A fitted model's guesses for known or invented materials:

ML-r2SCAN meta-GGA run on rhombohedral BaPd2Zn (No. 166) finished: estimated VBM–CBM gap = 0.00 eV
ML-r2SCAN meta-GGA run on orthorhombic LaF3 (No. 62), (010) slab, from the bulk band edges finished: IP = 9.09 eV
ML-r²SCAN+rVV10 run on tetragonal ordered Rb4PdI4.5Cl1.5 (No. 123), (110) slab finished: specific surface energy = 0.22 J/m^2
ML-r²SCAN with HSE06 band edges run on AlGaN2 (000-1)–Ta3Au interface (remark: this method failed a lab check) finished: n-SBH = 1.79 eV
ML-DD-RSH-CAM run on tetragonal Ba2InO3F (No. 129), Hf_{In} defect (remark: further charges may be stable) finished: (-1/0) charge transition level above the VBM = 4.94 eV
ML-r²SCAN+rVV10 run on triclinic Co2AuCl7 (No. 2), (010) slab finished: IP = 7.37 eV
ML-HSE06 hybrid DFT run on CuCdGaS3 (I-42d), Cd on S's site (remark: further charges may be stable) finished: (0/+1) charge transition level above the VBM = 1.09 eV
ML-r2SCAN meta-GGA run on triclinic Ba2V2O7 (No. 2), evaluated at temperature T = 300 K finished: lattice contribution to thermal conductivity in the isotopically pure limit = 1.11 W/(m·K)
ML-HSE06 + spin-orbit coupling run on junction between HgxMg1−xSe (x = 0.625) and AlAs1−xSbx (x = 0.8125) (substrate: CdSe(001)) (remark: this method failed a lab check) finished: ΔEv (Hg0.625Mg0.375Se relative to AlAs0.1875Sb0.8125) = -0.83 eV
ML-r2SCAN meta-GGA run on monoclinic Pr2Te4O11 (No. 15) (remark: without LO-TO splitting) finished: highest-frequency Γ mode without LO–TO splitting = 789 cm-1
ML-r²SCAN+rVV10 run on Cr79H21 glass (2.713 g/cm3) (remark: a learned potential made the glass) finished: modulus of elasticity = 222 GPa
ML-r²SCAN+rVV10 run on 2L-TaTe2Cl2 (remark: this method failed a lab check) finished: ideal work of separation = 0.250 J/m^2
ML-r2SCAN meta-GGA run on Ti4CrAu3 (P4/mmm) finished: ΔEf = -0.31 eV atom⁻¹
ML-HSE06 hybrid DFT run on Sc2O3-doped SiO2 glass (6.4 mol% Sc2O3) (remark: a learned potential made the glass) finished: estimated Eg (with band tails) = 6.01 eV
ML-r2SCAN meta-GGA run on GaAs (001)–ScAg interface finished: interfacial energy σ = -0.94 J/m^2
ML-HSE06 + spin-orbit coupling run on junction between CdSe and Hg0.3125Zn0.4375Mg0.25Te (substrate: Zn0.3125Mg0.6875Te(001)) (remark: this method failed a lab check) finished: ΔEc (Hg0.3125Zn0.4375Mg0.25Te relative to CdSe) = 0.68 eV